Estimates, from a fitted model

Columns: ML-estimated band gap [eV]; ML-estimated total thermal conductivity [W/mK]
YVAg6H2F2 1.15 2.65
Rb2AgIn3Se6 1.71 0.59
BaS5Sm2Zn 2.57 0.99
CdTe0.06S0.94 2.26 5.8
RbTb2CuS4 1.96 1.44
YTeF 1.89 3.49
Ba0.75Sr2.25Bi2TeO9 2.49 0.94
MnCr1.97Fe0.03S4 1.57 3.99
TaGaO3 2.16 3.61
BaGeRuBrO4 1.89 2.37
Cs2AgBi0.14Sb0.86Br6 2.14 0.365
Sr2YVO6 2.81 2.94
Ge0.2175Si0.6525Mn0.05Sb0.08Te 1.05 1.44
DyTl3O3 2.04 1.06
S2NCl3O2 3.45 1.53
Cs2Zn0.8Hg0.2Ge3S8 3.14 0.75
K2As8Se3 1.60 1.21
Mg0.98SnZn0.02N2 [Fm-3m] 2.46 12.8
MnSrCO3F [P-6m2] 4.76 2.07
Nd4Ti(SeO)4 0.41 1.54
BaPr2FeS5 0.93 0.88
Tl1.97Na0.03Te3 0.60 0.446
Cs2PtI5.64Cl0.36 1.27 0.50
EuAg2AuS4 1.24 0.68
InN0.92C0.08 0.97 24.8
Zn0.59Hg0.41Se 0.98 1.07
AlH18CS2P3O14 5.90 1.13
Cl0.02Br0.98N 3.05 1.61
Nd3TaS3O4 [Pna21] 2.43 1.19
Na0.06HoTl0.94Se2 1.52 0.89
SrLa2HgS5 2.39 0.83
Tl3PS3 2.02 0.451